orthorhombic Gd$_{3}$GaO$_{6}$(110)/rhombohedral RbTmS$_{2}$(10-11), lattice match 2 by ML-r2SCAN+rVV10 (remark: this method failed a lab check) => work of separation 0.84 J/m²
osmium(0001)/gallium nitride (10−10) (wurtzite type) interface by ML-r2SCAN+rVV10 with HSE06 band edges => electron barrier 1.50 eV
Ti3Co2Cu2Te4 (space group R3m) by ML-r2SCAN meta-GGA => bulk modulus 102 GPa
silicon aluminum magnesium calcium oxynitride glass (Al/(Si+Al+Mg+Ca) = 0.28, Mg/(Si+Al+Mg+Ca) = 0.25, Ca/(Si+Al+Mg+Ca) = 0.17, N/(N+O) = 0.15) by ML-r2SCAN+rVV10 (remark: a learned potential made the glass) => Young's modulus 112 GPa